Estimated by a model fitted to DFT

According to estimated r²SCAN+rVV10, a W(100) [Im3̄m]/Sr₄As₂O(001) [I4/mmm] junction (remark: this method failed a lab check: work of separation) has a work of separation of 1.55 J/m².

According to estimated r²SCAN+rVV10, Pn-3m SiC2N4(111) on P-3m1 SrMg2Sb2(0001) has a work of separation of 1.08 J/m².

At the estimated r²SCAN+rVV10 level, a NbRh₃(100) [Pm3̄m]/ScRh₃(111) [Pm3̄m] junction shows a work of separation of 4.78 J/m².

According to estimated r²SCAN+rVV10, a Zr₅Si₃(101̄0) [P6₃/mcm]/AlGaAs₂(112) [P4̄m2] [zincblende (110)] junction (remark: this method failed a lab check: work of separation) has a work of separation of 2.52 J/m².

At the estimated r²SCAN+rVV10 level, a CaO(100) [Fm3̄m]/ZnF₂(101) [P4₂/mnm] junction shows a work of separation of 0.81 J/m².

According to estimated r²SCAN+rVV10, a TiAlN₂(001) [P4/mmm] [rock salt (100)]/Ba₄As₂O(001) [I4/mmm] junction (remark: this method failed a lab check: work of separation) has a work of separation of 0.83 J/m².

According to estimated r²SCAN+rVV10, Fm-3m Al(111) on C2/c SnNb2O6(100) (remark: this method failed a lab check: work of separation) has a work of separation of 0.53 J/m².

According to estimated r²SCAN+rVV10, a SrCuAs(101̄0) [P6₃/mmc]/TiO₂(100) [P4₂/mnm] junction has a work of separation of 0.58 J/m².

According to estimated r²SCAN+rVV10, a TiRe(100) [Pm3̄m]/BaTe(100) [Fm3̄m] junction (remark: this method failed a lab check: work of separation) has a work of separation of 1.55 J/m².

At the estimated r²SCAN+rVV10 level, a TaB₂(0001) [P6/mmm]/IrO₂(101) [P4₂/mnm] junction shows a work of separation of 5.73 J/m².

According to estimated r²SCAN+rVV10, a LaRh₂(111) [Fd3̄m]/Zr₃O(0001) [R3̄c] junction has a work of separation of 3.17 J/m².

At the estimated r²SCAN+rVV10 level, a TaB₂(0001) [P6/mmm]/YSe(100) [Fm3̄m] junction shows a work of separation of 2.57 J/m².